These calculated values have been blurred a little, so none is exact.

Result for migration of the Ge interstitial in MgO (magnesium monoxide) (q=+2), approximate HSE06 hybrid DFT level, migration barrier for 3D percolation: about 1.71 eV.
Approximate HSE06 (Ansatz, unrelaxed, k points: 2) puts the shift in the Schottky barrier for electrons for substitutional P on Si site 1 of plane 2, with 4 Si nearest neighbors, in sample 2 of an amorphous Co₀.₅₀Si₀.₅₀ contact to Si at about -0.44 eV.
Our approximate r2SCAN meta-GGA estimate of the segregation energy E_seg from the In₀.₅Al₀.₅As interior for Zn in place of Al or In at the interface of In0.5Al0.5As on InP(001) (0.72×10¹⁴ per cm²) is about 0.04 eV.
In this work, the CBO (PtTeSe relative to phosphorene) for a PtTeSe/phosphorene heterobilayer at the approximate r2SCAN+rVV10 with HSE06 band edges level is -0.9 eV.
As for migration of the vanadium interstitial in θ-aluminum(III) oxide (C2/m, monoclinic, q=+3, unpaired electrons: 2), the migration barrier E_m in the [0 1 0] direction with approximate HSE06 hybrid DFT comes out at about 0.6 eV.
For an orthorhombic PdGe(101) contact on cubic AlSb(100) (remark: this method failed a lab check: a barrier's change between two metals on one substrate), the p-type barrier height expected from approximate r2SCAN+rVV10 with HSE06 band edges is about 0.63 eV.
For reference, the approximate HSE06 hybrid DFT binding energy E_b (> 0 is attractive) for In_Hf¹⁻ + Liᵢ¹⁻ → (In_Hf-Liᵢ)²⁻ for In on Hf's site next to interstitial Li in monoclinic HfO2 (P21/c) (remark: some electrons of In_Hf–Li_i(-2) may be the host's own; some electrons of Li_i(-1) may be the host's own) is about 0.48 eV.
Approximate r2SCAN meta-GGA puts the ΔE (main interface site → interfacial interstitial site) for F as an interstitial at the interface of Ge on Si(001) (1.69×10¹⁴ per cm²) at 0.0 eV.
The value we adopt for the approximate HSE06 hybrid DFT metastable E_c − ε(0/1-) of a Li–B defect pair (Li_Be–B_Be) in wurtzite beryllium monoxide (P6₃mc, hexagonal) is about 1.27 eV.
In the case of an O–Ta defect pair (Oᵢ–Ta_Hf) in monoclinic HfZrO₄ (hafnium zirconate) (Pc, monoclinic, an ordered alloy) (remark: the host may rearrange around Ta_Hf–O_i(0)), the metastable ε(0/1-) − E_v from approximate HSE06 hybrid DFT is 1.5 eV.
The approximate HSE06+SOC functional places the VBO (Al₀.₉₃₇₅Ga₀.₀₆₂₅As₀.₉₃₇₅P₀.₀₆₂₅ relative to Al₀.₆₈₇₅Ga₀.₃₁₂₅As₀.₉₃₇₅P₀.₀₆₂₅) for Al0.9375Ga0.0625As0.9375P0.0625/Al0.6875Ga0.3125As0.9375P0.0625 on GaAs(001) at about -0.6 eV.
For a system consisting of a H–C defect pair (Hᵢ–C_O) in α-quartz silicon(IV) oxide (P3₂21, trigonal), the approximate PBE0 binding energy E_b (> 0 is attractive) for C_O¹⁻ + Hᵢ¹⁺ → (C_O-Hᵢ)⁰ is 4.4 eV.
For the β-Al₀.₅In₀.₅GaO₃–β-(In₀.₁₂₅Ga₀.₈₇₅)₂O₃ heterointerface on a (001) β-In₀.₂₅Ga₁.₇₅O₃ substrate (remark: this method failed a lab check: barrier for holes), approximate dielectric-dependent hybrid+SOC gives the VBO (β-Al₀.₅In₀.₅GaO₃ relative to β-In₀.₂₅Ga₁.₇₅O₃) as 0.22 eV.
The ε(0/1-) − E_v obtained with approximate PBE0 for a Ge–Cl defect pair (Ge_Al–Cl_O) in alpha-aluminum(III) oxide is about 7.7 eV.
Within the approximate r2SCAN+rVV10 with HSE06 band edges approximation, the CBO (WS₂ relative to Zn₂PN₃) for orthorhombic Zn₂PN₃(100) with a hexagonal WS₂(0001) overlayer takes the value -2.96 eV.
